* MgZn4Ga2 (P1): ML-r²SCAN predicted electronic band gap 0.00 eV
* Al3Ga3Sn4Ge2S14 (C2/m): ML-DD-r²SCANH with spin-orbit coupling predicted electronic band gap 2.12 eV
* GeSi3O8 (P3221), Al at the Ge position, in the growth that favours it most: ML-r²SCAN with HSE06 band edges (remark: further charges may be stable) formation energy (EF = Eg/2) 0.30 eV
* Ra2ScSbO6 (Fm-3m): ML-r²SCAN electron band mass 0.42 m_e